Surrogate-model predictions

| Crystal | Method | Remark | Work of separation [J/m^2] |
|---|---|---|---|
| tetragonal SnO(001)/kesterite Cu<sub>2</sub>ZnSnS<sub>4</sub>(001) interface | ML-estimated r²SCAN+rVV10 | - | 0.66 |
| Ce(111)–SrF<sub>2</sub>(111) (fluorite structure) interface | ML-estimated r²SCAN+rVV10 | this method failed a lab check: a work of adhesion's change between two substrates | 0.63 |
| cubic Laves phase YPt<sub>2</sub>(111)/fcc Au(100) interface | ML-estimated r²SCAN+rVV10 | - | 3.32 |
| hexagonal Ru(10-10)/olivine-type BeAl<sub>2</sub>O<sub>4</sub>(100) interface | ML-estimated r²SCAN+rVV10 | this method failed a lab check: work of separation | 2.58 |
| Pm-3m YbIn(110) on F-43m NbRuSb(110) | ML-estimated r²SCAN+rVV10 | this method failed a lab check: work of separation | 2.3 |
| monoclinic Cu<sub>2</sub>SnS<sub>3</sub>(010)/cubic CuBr(110) interface | ML-estimated r²SCAN+rVV10 | - | 0.84 |
| hcp Os(0001)/hexagonal Mg(10-10) interface | ML-estimated r²SCAN+rVV10 | - | 2.97 |
| P6/mmm TiB2(0001) on Pm-3m YZn(100) | ML-estimated r²SCAN+rVV10 | - | 4.6 |
| tetragonal BaNb<sub>7</sub>O<sub>9</sub>(001)/tetragonal LaCuOSe(100) interface | ML-estimated r²SCAN+rVV10 | this method failed a lab check: work of separation | 1.38 |
| cubic LaZn(110)/tetragonal MnIr(101) interface | ML-estimated r²SCAN+rVV10 | - | 3.01 |
| I4/mmm Mn2Au(001) on Pm-3m TmIn3(100) | ML-estimated r²SCAN+rVV10 | - | 2.74 |
| fcc Cu(110)/trigonal Ho<sub>2</sub>O<sub>2</sub>Se(01-11) interface | ML-estimated r²SCAN+rVV10 | this method failed a lab check: work of separation | 1.38 |
| tetragonal TiGa<sub>3</sub>(001)/hexagonal TaSi<sub>2</sub>(10-10) interface | ML-estimated r²SCAN+rVV10 | - | 3.21 |
| face-centered cubic Ni(100)/tetragonal InGaP<sub>2</sub>(001) [zincblende (100)] interface | ML-estimated r²SCAN+rVV10 | this method failed a lab check: work of separation | 3.43 |
| cubic La(111)/tetragonal CuAl<sub>2</sub>(211) interface | ML-estimated r²SCAN+rVV10 | - | 2.58 |
| hexagonal WC(10-10)/WC-type MoP(10-10) interface | ML-estimated r²SCAN+rVV10 | - | 2.57 |
| hexagonal WSe<sub>2</sub>(0001)/hexagonal GaN(0001)B interface | ML-estimated r²SCAN+rVV10 | - | 0.51 |
| tetragonal TaO<sub>2</sub>(110)/tetragonal PaAs<sub>2</sub>(001) interface | ML-estimated r²SCAN+rVV10 | - | 1.17 |
| L21 Co<sub>2</sub>MnGe(110)/tetragonal InGaP<sub>2</sub>(112) [zincblende (110)] interface | ML-estimated r²SCAN+rVV10 | this method failed a lab check: work of separation | 2.32 |
| D88 Ti<sub>5</sub>Si<sub>3</sub>(10-10)/cubic SrMg(110) interface | ML-estimated r²SCAN+rVV10 | - | 2.06 |
| Fdd2 Y3Ge5(001) on Fm-3m Cu(100) | ML-estimated r²SCAN+rVV10 | - | 2.3 |
| cubic CaF<sub>2</sub>(110)/rhombohedral CaCN<sub>2</sub>(01-12) interface | ML-estimated r²SCAN+rVV10 | - | 1.11 |
| Cmc21 Ca3Ti2O7(110) on Fd-3m CoAl2O4(111) | ML-estimated r²SCAN+rVV10 | - | 1.87 |
| Pnma Cr3C2(100) on Fm-3m Ca(110) | ML-estimated r²SCAN+rVV10 | - | 2.18 |